amorphous In–Sb–Te (30 at.% In, 39 at.% Sb and 31 at.% Te)
functional: ML-r²SCAN with HSE06's shift
remark: a learned potential made the glass; this method failed a lab check
estimated Tauc band gap: 0.27 eV

amorphous zinc lead phosphorus oxide (Pb/(Zn+Pb+P) = 0.11, P/(Zn+Pb+P) = 0.07)
functional: ML-r²SCAN with HSE06's shift
remark: a learned potential made the glass; this method failed a lab check
estimated Tauc band gap: 2.60 eV

amorphous Sn–Ag–Te–Se (13 at.% Sn, 11 at.% Ag, 21 at.% Te and 55 at.% Se)
functional: ML-r²SCAN with HSE06's shift
remark: a learned potential made the glass; this method failed a lab check
estimated Tauc band gap: 0.67 eV

amorphous B48Al30Si22 oxide
functional: ML-r²SCAN with HSE06's shift
remark: a learned potential made the glass; this method failed a lab check
estimated Tauc band gap: 7.12 eV

amorphous boron lutetium gallium oxide (B0.66Lu0.22Ga0.12O1.5)
functional: ML-r²SCAN with HSE06's shift
remark: a learned potential made the glass; this method failed a lab check
estimated Tauc band gap: 6.22 eV

amorphous Hf-Ga-O-N (cation ratio Hf:Ga = 78:22, N/(N+O) = 0.22)
functional: ML-r²SCAN with HSE06's shift
remark: a learned potential made the glass; this method failed a lab check
estimated Tauc band gap: 3.89 eV

amorphous Sb–Se–S (54 at.% Sb, 41 at.% Se and 5 at.% S)
functional: ML-r²SCAN with HSE06's shift
remark: a learned potential made the glass; this method failed a lab check
estimated Tauc band gap: 0.75 eV

amorphous In–Ge–Te–S (23 at.% In, 38 at.% Ge, 8 at.% Te and 31 at.% S)
functional: ML-r²SCAN with HSE06's shift
remark: a learned potential made the glass; this method failed a lab check
estimated Tauc band gap: 0.44 eV

amorphous As–Se–S (8 at.% As, 77 at.% Se and 15 at.% S)
functional: ML-r²SCAN with HSE06's shift
remark: a learned potential made the glass; this method failed a lab check
estimated Tauc band gap: 1.55 eV

amorphous Ge–Te–S (41 at.% Ge, 45 at.% Te and 14 at.% S)
functional: ML-r²SCAN with HSE06's shift
remark: a learned potential made the glass; this method failed a lab check
estimated Tauc band gap: 0.51 eV

amorphous La53Au47 oxynitride with 30% N
functional: ML-r²SCAN with HSE06's shift
remark: a learned potential made the glass; this method failed a lab check
estimated Tauc band gap: 2.86 eV

amorphous Te80Mo20 oxide
functional: ML-r²SCAN with HSE06's shift
remark: a learned potential made the glass; this method failed a lab check
estimated Tauc band gap: 3.43 eV

amorphous Si-W-Y-O-N (cation ratio Si:W:Y = 56:26:18, N/(N+O) = 0.66)
functional: ML-r²SCAN with HSE06's shift
remark: a learned potential made the glass; this method failed a lab check
estimated Tauc band gap: 3.42 eV

amorphous Si-B-O-N (cation ratio Si:B = 72:28, N/(N+O) = 0.71)
functional: ML-r²SCAN with HSE06's shift
remark: a learned potential made the glass; this method failed a lab check
estimated Tauc band gap: 4.65 eV

amorphous Y55Hf45 oxynitride with 15% N
functional: ML-r²SCAN with HSE06's shift
remark: a learned potential made the glass; this method failed a lab check
estimated Tauc band gap: 4.03 eV

amorphous YAlZnOx (Y:Al:Zn = 55:39:6)
functional: ML-r²SCAN with HSE06's shift
remark: a learned potential made the glass; this method failed a lab check
estimated Tauc band gap: 5.31 eV

amorphous Ge46Sb23S31
functional: ML-r²SCAN with HSE06's shift
remark: a learned potential made the glass; this method failed a lab check
estimated Tauc band gap: 0.42 eV

amorphous Hf-Si-Al-O-N (cation ratio Hf:Si:Al = 52:36:12, N/(N+O) = 0.85)
functional: ML-r²SCAN with HSE06's shift
remark: a learned potential made the glass; this method failed a lab check
estimated Tauc band gap: 3.36 eV

amorphous ZnGeTaOx (Zn:Ge:Ta = 44:31:25)
functional: ML-r²SCAN with HSE06's shift
remark: a learned potential made the glass; this method failed a lab check
estimated Tauc band gap: 4.36 eV

amorphous Co49Y28Hf23 oxide
functional: ML-r²SCAN with HSE06's shift
remark: a learned potential made the glass; this method failed a lab check
estimated Tauc band gap: 4.11 eV

amorphous GeNbPbLaOx (Ge:Nb:Pb:La = 29:28:23:20)
functional: ML-r²SCAN with HSE06's shift
remark: a learned potential made the glass; this method failed a lab check
estimated Tauc band gap: 4.09 eV

amorphous Ge–Te–Se (27 at.% Ge, 15 at.% Te and 58 at.% Se)
functional: ML-r²SCAN with HSE06's shift
remark: a learned potential made the glass; this method failed a lab check
estimated Tauc band gap: 1.37 eV

amorphous lanthanum aluminum oxide (La0.51Al0.49O1.5)
functional: ML-r²SCAN with HSE06's shift
remark: a learned potential made the glass; this method failed a lab check
estimated Tauc band gap: 5.62 eV

amorphous ZrSrLaOx (Zr:Sr:La = 55:31:14)
functional: ML-r²SCAN with HSE06's shift
remark: a learned potential made the glass; this method failed a lab check
estimated Tauc band gap: 5.24 eV

amorphous Ge–Te–Se (39 at.% Ge, 35 at.% Te and 26 at.% Se)
functional: ML-r²SCAN with HSE06's shift
remark: a learned potential made the glass; this method failed a lab check
estimated Tauc band gap: 0.67 eV

amorphous Hf-Si-O-N (cation ratio Hf:Si = 76:24, N/(N+O) = 0.15)
functional: ML-r²SCAN with HSE06's shift
remark: a learned potential made the glass; this method failed a lab check
estimated Tauc band gap: 4.43 eV

amorphous TaTiNbOx (Ta:Ti:Nb = 48:39:13)
functional: ML-r²SCAN with HSE06's shift
remark: a learned potential made the glass; this method failed a lab check
estimated Tauc band gap: 4.23 eV

amorphous Ge–Sb–S (16 at.% Ge, 36 at.% Sb and 48 at.% S)
functional: ML-r²SCAN with HSE06's shift
remark: a learned potential made the glass; this method failed a lab check
estimated Tauc band gap: 0.94 eV

amorphous Zr47C38La15 oxide
functional: ML-r²SCAN with HSE06's shift
remark: a learned potential made the glass; this method failed a lab check
estimated Tauc band gap: 5.25 eV

amorphous As–Sb–Se (27 at.% As, 37 at.% Sb and 36 at.% Se)
functional: ML-r²SCAN with HSE06's shift
remark: a learned potential made the glass; this method failed a lab check
estimated Tauc band gap: 0.79 eV

amorphous Zr-Ti-O (cation ratio Zr:Ti = 83:17)
functional: ML-r²SCAN with HSE06's shift
remark: a learned potential made the glass; this method failed a lab check
estimated Tauc band gap: 4.45 eV

amorphous Zr54Y46 oxynitride with 43% N
functional: ML-r²SCAN with HSE06's shift
remark: a learned potential made the glass; this method failed a lab check
estimated Tauc band gap: 3.20 eV